Estimated by a model fitted to DFT

When LaSb (100) (Fm-3m) covered by Tc (0001) (P63/mmc) is calculated with ML-predicted r²SCAN+rVV10, the ideal work of separation (W_sep) is 2.27 J m-2.

When Li3Sb (100) (Fm-3m) covered by Nb2Se3 (10-1) (P21/m) is calculated with ML-predicted r²SCAN+rVV10 (remark: this method failed a lab check: work of separation), the ideal work of separation (W_sep) is 0.77 J m-2.